Estimates, from a fitted model

# ML-estimated band gap [eV]; ML-estimated enthalpy of formation from the elements [eV per atom]; ML-estimated dielectric constant; ML-estimated Debye temperature θ_D [kelvin]; ML-estimated bulk modulus [GPa]
Cu<sub>3</sub>Mo<sub>4</sub>O<sub>12</sub> | 0.77 -1.7 23.8 486 182
CdAg<sub>3</sub>Sb<sub>3</sub>Se<sub>7</sub> | 1.08 -0.27 48.5 173 42.0
Sb<sub>2</sub>Se<sub>2.89</sub>S<sub>0.11</sub> | 1.16 -0.26 83 174 29.7
Eu<sub>0.32</sub>Cd<sub>0.68</sub>Se | 2.11 -1.2 12.1 188 45.4
Rb<sub>2</sub>CrW<sub>3</sub>O<sub>13</sub> | 2.79 -2.2 18.5 275 59
CsMg<sub>0.3</sub>W<sub>1.7</sub>O<sub>6</sub> | 3.52 -2.3 18.0 284 69
La<sub>11</sub>Ta<sub>3</sub>Fe<sub>2</sub>S<sub>2</sub>O<sub>24</sub> | 1.88 -3.4 21.6 370 125
N<sub>2</sub>H<sub>8</sub>Os<sub>0.4</sub>Sn<sub>0.6</sub>Br<sub>6</sub> | 1.81 -0.56 5.9 173 12.3